ML estimates:

We ran ML-r2SCAN+rVV10 on monolayer HfS2 on Al(111) and found that its unrelaxed work of separation is 0.51 J/m².

When single-layer MoS2 contacted by ZrTe2 is calculated with ML-r2SCAN+rVV10, the unrelaxed work of separation is 0.26 J/m².

When single-layer GaSe contacted by TiN (110) is calculated with ML-r2SCAN+rVV10, the unrelaxed work of separation is 1.57 J/m².

We ran ML-r2SCAN+rVV10 on single-layer HfS2 contacted by Td-WTe2 and found that its unrelaxed work of separation is 0.25 J/m².

We ran ML-r2SCAN+rVV10 on single-layer WS2 contacted by RuAl (110) and found that its unrelaxed work of separation is 1.36 J/m².

When single-layer PtSe2 contacted by IrO2 (110) is calculated with ML-r2SCAN+rVV10, the unrelaxed work of separation is 0.77 J/m².

When monolayer InSe on NbC(100) is calculated with ML-r2SCAN+rVV10, the unrelaxed work of separation is 0.53 J/m².

When single-layer arsenene contacted by NbN (100) is calculated with ML-r2SCAN+rVV10, the unrelaxed work of separation is 1.36 J/m².